According to an ML model of a dielectric-dependent hybrid + SOC, K0.5Na0.5Ta0.5Sb0.5O3/CaHfO3 on PrScO3(001) (remark: this method failed a lab check) has an electron barrier from the first layer into the second of 1.89 eV.

According to ML-hybrid DFT (HSE06), La₂Tb₂Ga₂TeSe in Amm2 has a formation energy of -1.33 eV per atom.

According to ML-DFT (r2SCAN), the (010) surface of CuCdGeS3 in Cm (from the bulk band edges) has an ionization energy of 5.35 eV.

At the ML-r2SCAN+rVV10 level, monolayer BiOI on NbSe2 shows a unrelaxed work of separation of 0.24 J/m².

At the ML-r2SCAN+rVV10 level, indium(III) phosphate in Imma shows a formation energy of -2.26 eV per atom.

At the ML-DFT (r2SCAN) level, Sc₂Pd₃Cu in P3̄m1 shows a shear modulus of 25.6 GPa.

According to ML-r2SCAN+rVV10, the In(101)/MgTiO₃(0001) interface (remark: this method failed a lab check) has a work of separation of 0.66 J/m².

At the ML-DFT (r2SCAN) level, Na6O(VO4)Br in F-43m shows an electron effective mass of 7.5 electron masses.

According to ML-r2SCAN+rVV10 with HSE06 band edges, Ir(111) on Sr2TiO4(001) (K2NiF4 structure) has an electron barrier of 1.28 eV.

According to ML-r2SCAN+rVV10, Ca₂₄Hf₃ZrSe₃₂ in P2₁/c has a bulk modulus of 53 GPa.

According to ML-r2SCAN+rVV10, amorphous Te₉₁Ge₉ (remark: a learned potential made the glass) has a formation energy of 0.11 eV/atom.

At the ML-DFT (r2SCAN) level, amorphous Co₅₄Zr₂₀B₁₇P₉ (remark: a learned potential made the glass) shows a density of 7.54 g/cm³.

At the ML-hybrid DFT (HSE06) level, N on Se's site in Cu2CdSiSeS3 in Cm (remark: further charges may be stable) shows a transition level above valence band (0/-1) of 0.49 eV.

At the ML model of a dielectric-dependent hybrid + SOC level, β-In0.25Ga1.75O3/β-Al0.25In0.25Ga1.5O3 on β-AlGaO3(010) (remark: this method failed a lab check) shows an electron barrier from the first layer into the second of 0.24 eV.

At the ML model of a dielectric-dependent hybrid + SOC level, the β-(Al₀.₂₅Ga₀.₇₅)₂O₃/β-(Al₀.₇₅In₀.₂₅)₂O₃ heterojunction, coherently strained to (010)-oriented β-Al₁.₂₅In₀.₂₅Ga₀.₅O₃ (remark: this method failed a lab check) shows an electron barrier from the first layer into the second of 0.28 eV.

According to ML-r2SCAN+rVV10 with HSE06 band edges, pyrochlore La₂Zr₂O₇(110) covered by orthorhombic Sr₂Ta₂O₇(010) has a valence offset (film less substrate) of -0.61 eV.

According to ML-DFT (r2SCAN), HfIrPd₂ in P4/mmm has a shear modulus of 106 GPa.

According to ML-DFT (r2SCAN), the (110) facet of calcium metagermanate in Pm3̄m has an ionization energy of 7.18 eV.

At the ML-DFT (r2SCAN) level, the (510) facet of Sc₆Ni₂Ge in Immm shows a work function of 3.46 eV.

At the ML-DFT (r2SCAN) level, the (001) surface of CrSi2 in Fddd shows a work function of 4.20 eV.

According to ML-DFT (r2SCAN), Si(110) with a Nb₃Rh overlayer, with segregated Er has an interface energy of -0.36 J/m².

At the ML-r2SCAN+rVV10 with HSE06 band edges level, CuZn(110) on HfGeO4(001) (scheelite structure) shows an electron barrier of 1.71 eV.

According to ML-HSE06 + SOC, the ZnSe/AlAsP (P fraction 0.875) heterojunction, coherently strained to (001)-oriented GaAs (remark: this method failed a lab check) has an electron barrier from the first layer into the second of -0.27 eV.

At the ML-DFT (r2SCAN) level, NaP₄N₇ in C2/c shows a mean lattice thermal conductivity with one isotope of each element at 300 K by the Boltzmann equation in r2SCAN of 19.6 W/(m K).